{"formula": "crystalline NbW in contact with HfO2, interfacial oxygen 7 nm⁻²", "xc": "ML-DFT (r2SCAN)", "remark": "a learned potential made the glass; this method failed a lab check", "gate electrode EWF [eV]": 4.26}
{"formula": "IrPb on amorphous HfO2", "xc": "ML-DFT (r2SCAN)", "remark": "a learned potential made the glass; this method failed a lab check", "gate electrode EWF [eV]": 4.22}
{"formula": "Hf3Sn in contact with Al2O3", "xc": "ML-DFT (r2SCAN)", "remark": "a learned potential made the glass; this method failed a lab check", "gate electrode EWF [eV]": 3.79}
{"formula": "V3Mo on amorphous ZrO2 with 7 O/nm² between them", "xc": "ML-DFT (r2SCAN)", "remark": "a learned potential made the glass; this method failed a lab check", "gate electrode EWF [eV]": 4.12}
{"formula": "largely disordered Rh on amorphous ZrO2 with 2 O/nm² between them", "xc": "ML-DFT (r2SCAN)", "remark": "a learned potential made the glass; this method failed a lab check", "gate electrode EWF [eV]": 5.07}
{"formula": "LaBa on amorphous Al2O3", "xc": "ML-DFT (r2SCAN)", "remark": "a learned potential made the glass; this method failed a lab check", "gate electrode EWF [eV]": 3.29}
{"formula": "TiSi in contact with HfSiO4", "xc": "ML-DFT (r2SCAN)", "remark": "a learned potential made the glass; this method failed a lab check", "gate electrode EWF [eV]": 4.05}
{"formula": "crystalline ZrLu in contact with HfSiO4, interfacial oxygen 7 nm⁻²", "xc": "ML-DFT (r2SCAN)", "remark": "a learned potential made the glass; this method failed a lab check", "gate electrode EWF [eV]": 3.63}